Output of a DFT surrogate for possibly hypothetical materials (not calculations).

crystal	symmetry	system	method	remark	result
tetragonal Hf5Ga11 intermetallic	No. 99	-	ML-DFT (r2SCAN)	-	resistivity × MFP along the best axis 16 ×10⁻¹⁶ Ω m²
Sr2PdZn6Ga	R-3m	-	ML-DFT (r2SCAN)	-	⟨ε_2^inter⟩ (800–2500 nm) 47
monoclinic Ca3Mn6Si6Ru4	No. 5	-	ML-DFT (r2SCAN)	-	v_l 5.9 km s⁻¹
triclinic VSbF10	No. 2	-	ML-r2SCAN+rVV10	-	valence-band density-of-states effective mass 22 m_0
trigonal cesium silver indium telluride (CsAgIn2Te4)	No. 152	-	ML-DFT (r2SCAN)	-	stiffness coefficient c12 18 GPa
tetragonal Sr2Cu7Al intermetallic	No. 115	-	ML-DFT (r2SCAN)	-	inverse volume compressibility 71 GPa
orthorhombic Ca6PtZn5 intermetallic	No. 71	-	ML-DFT (r2SCAN)	probably metallic, and in good metals electrons carry most of the heat	κ_L,min 0.58 W/(m·K)
monoclinic nickel pyrophosphate	No. 12	at 300 K	ML-DFT (r2SCAN)	-	anharmonic phonon linewidth as a percentage of phonon frequency (weighted by heat capacity) 3.7